Machine-learning estimates, not calculations

When K on Si's site next to interstitial Cu in α-quartz SiO2 is calculated with surrogate HSE06 (remark: shallow levels aren't counted), the thermodynamic -1/-2 level above the valence band is 3.92 eV. We ran ML-HSE06 on a Sn-for-Hf substitution complexed with vanadium at an interstitial site in m-hafnia (remark: shallow levels aren't counted) and found that its (2−/3−) level relative to the valence band maximum is 5.35 eV. We ran estimated HSE06 on Re replacing a Hf atom next to interstitial N in HfZrO4 (Pc) (an ordered alloy) (remark: shallow levels aren't counted) and found that its thermodynamic charge transition level (+6/+5) from the valence band is 0.96 eV.